Surrogate-model predictions

Formula; Theory; Remark; Work of separation [J/m²]
CuAu3(100) [Pm-3m] on top of BaH2(001) [Pnma]; surrogate r2SCAN+rVV10; this method failed a lab check: work of separation; 1.51
TaSi2(0001) [P6422] on top of Pr2O2Te(101) [I4/mmm]; surrogate r2SCAN+rVV10; this method failed a lab check: work of separation; 1.11
YH2(110) [Fm-3m] on top of LiZn(111) [Fd-3m]; surrogate r2SCAN+rVV10; -; 1.37
Pa(110) [I4/mmm] on top of KNdS2(10-14) [R-3m]; surrogate r2SCAN+rVV10; this method failed a lab check: work of separation; 1.68
R-3c Al2O3(0001) on P-3m1 La2O2S(0001); surrogate r2SCAN+rVV10; -; 1.74
Ga(001) [Cmce] on top of Co(0001) [P63/mmc]; surrogate r2SCAN+rVV10; -; 3
In(001) [I4/mmm] on top of ZnTe(110) [F-43m]; surrogate r2SCAN+rVV10; this method failed a lab check: work of separation; 0.48
Pb(111) on Nb2O5(111) (B-type pentoxide structure); surrogate r2SCAN+rVV10; this method failed a lab check: a work of adhesion's change between two substrates; 0.43